Output of a DFT surrogate:

ML-r2SCAN with HSE06 band edges run on VSi2 on ZnO(10-10) (remark: this method failed a lab check) finished: φBn = -0.15 eV
ML-r2SCAN+rVV10 with HSE06 band edges run on monolayer α-In2Se3 (tetrahedral In down) on PtTe2 (remark: this method failed a lab check) finished: φBn = 0.39 eV
ML-r2SCAN run on La₅Zn₂Si [No. 140] finished: B0 = 42.9 GPa
ML-r2SCAN run on (100)-oriented CaPdSi₃ surface [No. 107] finished: work function φ = 3.99 eV
ML-r2SCAN+U run on Fr₂CrI₄ [No. 139] finished: ωp = 1.36 eV
ML-r2SCAN+rVV10 with HSE06 band edges run on Bi₂Sn₂O₇(110) [Fd3̄m] with an InGaSb₂(100) [P4̄m2] [zincblende (110)] overlayer finished: valence band offset Ev(film) − Ev(substrate) = 2.68 eV
ML-r2SCAN+rVV10 run on NbSb₂(201̄) [C2/m] covered by KBr(100) [Fm3̄m] (remark: this method failed a lab check) finished: ideal work of separation = 0.27 J/m²
ML-r2SCAN+rVV10 run on Pm-3m SmRh(110) on I-42d CaGeN2(101) (remark: this method failed a lab check) finished: ideal work of separation = 2.12 J/m²